Estimated by a model fitted to DFT

When Ag interstitial in the +2 charge state in InGaAs2 (P-4m2) (ordered zinc-blende) is calculated with estimated r2SCAN, the hopping barrier for long-range diffusion is 0.46 eV. When the Cl_O-P_O pair in wurtzite ZnO is calculated with ML-HSE06, the binding energy of the pair in charge state +1 is 0.14 eV. We ran ML-predicted HSE06 on the Zr_Be-Na_i pair in wurtzite BeO (remark: shallow levels aren't counted) and found that its thermodynamic +2/+1 level above the valence band is 5.33 eV. When the first-neighbour pair formed by one N atom in place of a host O atom and Ba occupying one Si site in HfSiO4 (I41/amd) is calculated with estimated HSE06, the energy lowering upon pairing, Ba_Si(-1) + N_O(0) → Ba_Si–N_O(-1) is 1.76 eV. When Cu substituting for Zr paired with substitutional Mo on the Zr sublattice in baddeleyite (ZrO2) is calculated with ML-HSE06, the binding energy at E_F = the conduction band's bottom is -0.27 eV. We ran ML-estimated r2SCAN on substitutional Mn on the Si sublattice diffusing with a Si vacancy in fluorite-type CoSi2 and found that its hopping barrier for long-range diffusion is 1.86 eV. We ran ML-HSE06 on an interstitial Cu atom directly beside a single Ti atom replacing Hf in monoclinic HfO2 (P21/c) and found that its energy gain upon Ti_Hf(0) + Cu_i(+1) → Ti_Hf–Cu_i(+1) is 0.41 eV. When interstitial Cr in the 0 charge state in wurtzite GaN is calculated with ML-predicted r2SCAN, the long-range migration barrier is 1.8 eV. We ran surrogate HSE06 on Si at a site normally held by O next to Ag substituting for Si in α-quartz SiO2 (P3221) and found that its binding energy of the -3 complex is 1.85 eV. We ran ML-predicted HSE06 on the V_Al-V_Al complex in zinc-blende AlAs and found that its fixed-charge binding energy for v_Al(-2) + v_Al(-1) → v_Al–v_Al(-3) is 0.1 eV. When the nearest-neighbour pair of Se substituting for O and a single Ti atom replacing In in bixbyite In2O3 (Ia-3) is calculated with surrogate HSE06, the energy released by the reaction Se_O(+6) + Ti_In(+1) → Se_O–Ti_In(+7) is -0.95 eV. When interstitial Cu next to interstitial Fe in h-BN (P63/mmc) is calculated with ML-HSE06, the pair binding energy at total charge 0 is 1.81 eV.